ML-r²SCAN+rVV10 predicts that ordered Mg0.5Cd0.5Se (space group P-4m2, no. 115) has an electron density of states mass of 0.169 m_e.
ML-r2SCAN predicts that Ca3Ni2Pt7 (space group R-3m) has a wavelength (dip in reflectance) of 514 nm.
ML-r2SCAN gives Pm4Co14Si3Sn7As7 (space group Cmc2_1, no. 36) a transverse sound speed of 2.96 km/s.
ML-r2SCAN predicts that La3Y3In4Co14 (space group R-3m, no. 166) has a largest spin moment within a sphere of 1.88 μB.
ML-r²SCAN shifted to the HSE06 gap with spin–orbit coupling predicts that Cs3K3Ce2Bi4Se12 (space group P1) has an efficiency of an ideal solar cell 0.5 μm thick by direct absorption of 19.2 %.
ML-r2SCAN gives V5WOs4 (space group P4/mmm, no. 123) a cohesive energy with spin-orbit coupling of 6.34 eV/atom.
ML-r2SCAN gives SnO(SO4) (space group C2/c, no. 15) a density of 4.12 g/cm³.
ML-r²SCAN+rVV10 predicts that HgCdS2 (space group P3m1) (at 300 K) has a median lifetime (heat carriers) of 4.8 ps.
ML-r²SCAN+rVV10 gives CsCdBr3 (caesium cadmium bromide) (space group P2_1, no. 4) an elastic constant (C33) of 24 GPa.
ML-r²SCAN+U and HSE06 gives Sr2ZnF6 (space group P4_2/mnm, no. 136) a strongest infrared line of 311 cm-1.
ML-r2SCAN gives La3IrPt2Zn3 (space group P-62m, no. 189) a daylight through a 10 nm film of 36.4 %.
ML-r²SCAN+rVV10 with HSE06 band edges gives the R3m Ga3PO7 (11-20)/R-3c LaAlO3 (01-12) heterointerface a conduction offset (film less substrate) of -1.30 eV.
ML-r²SCAN+rVV10 shifted to the HSE06 gap predicts that Cs2KErCl6 (space group Fm-3m, no. 225) has a direct absorption at 589 nm of 0.0 per μm.
ML-r²SCAN with spin–orbit coupling gives YSc7O12 (space group P-1, no. 2) a valence spin splitting of 0.00 meV.
ML-r²SCAN+rVV10 and r²SCAN gives Cu2AlGaTe2S2 (space group C2, no. 5) an electron polaron binding of 7 meV.
ML-DD-r²SCANH with spin-orbit coupling gives Cu4B6O12Se (space group I-43m) an excess of the least direct gap over the band gap by DD-r2SCANH of 0.014 eV.